Estimates, from a fitted model

For each compound: ML-estimated melting temperature T_m [K]; ML-estimated average volume per atom [Å³]; ML-estimated room-temperature thermal conductivity [W/(m K)]
osmium tetrachloride (OsCl4) 473 25 2.61
YbMo2Cl8 687 27 1.23
CsPrO2 1872 20 1.68
Na8ZrO6 1468 13.7 3.67
FeIr4 2186 13.8 40.1
Li3In 748 18.6 42.7
CrH3 768 6.8 16.6
K9LaPt3Br18 790 34 0.55
I4MoO 572 33 0.97
Zn4Ta2O9 1694 11.5 3.33
Na0.125K0.375GeMn1.75S4 1242 22 1.59
Cs3In2Br9 809 36 0.444
Gd0.95Ce0.05S1.007Te0.015 2485 22 10.6
Sc3Ga5O12 2039 10.7 8.1
antimony pentafluoride (SbF5) 374 15.1 2.57
orthorhombic CaBF5 (Pmn21) 714 12.7 2.87
SrGa3Ni2 1207 17.6 19.0
LaO6 (Pm-3m) 736 15.0 1.56
Rb3ZnBr5 785 36 0.65
Al3Ag2Br11 464 32 0.495
GaF2 675 14.5 3.68
GdTi 1498 25 11.5
Nb2Si2Te3O10 1189 15.7 2.61
CsGe3 787 31 2.18
Er2MnGa6 1335 18.1 20.8
MnPd5 1606 14.9 40.2
SeNCl 312 24 1.99
Mg5Ge2O8F2 2017 10.8 6.0
monoclinic CeHfF7 (P21) 1284 16.2 1.99
trigonal Rb2AgCl3 (P-3m1) 726 31 0.58
MgCu2Cl6 686 22 1.93
HfIr2 2835 16.3 11.6